Rough figures, taken from calculations and perturbed at random.

Evaluating the binding energy of the complex for Vac_Be (q = 0) + Vac_O (q = +2) → (Vac_Be-Vac_O) (q = +2) (positive means attraction) for a pair made of an oxygen vacancy defect and a beryllium vacancy defect in alpha-beryllium monoxide with approximate PBE0 gives 1.77 eV.
In the approximate HSE description of a pair made of copper at an interstitial site and silicon at the hafnium position in monoclinic hafnium dioxide (#14) (remark: some electrons of Si_Hf(-2) may be the host's own), the binding energy of the complex for Si_Hf (q = -2) + Cuᵢ (q = +1) → (Si_Hf-Cuᵢ) (q = -1) (positive means attraction) is about 2.57 eV.
Note that the approximate HSE binding energy of the complex for EF at the VBM (positive means attraction) for a pair made of hydrogen at an interstitial site and magnesium at the gallium position in gallium mononitride (GaN) is 0.8 eV.
Approximate HSE | a pair made of the oxygen self-interstitial and zirconium at the silicon position in α-quartz silicon(IV) oxide (#154) | binding energy of the complex for Zr_Si (q = 0) + Oᵢ (q = -2) → (Zr_Si-Oᵢ) (q = -2) (positive means attraction) | about 1.4 eV
The entry for a pair made of carbon at the nitrogen position and carbon at the nitrogen position in c-boron nitride records the approximate PBE0 binding energy of the complex for C_N (q = -1) + C_N (q = 0) → (C_N-C_N) (q = -1) (positive means attraction) as about 0.68 eV.
